RbY2B2N2 in R-3m / ML-DFT-r2SCAN / G 46.3 GPa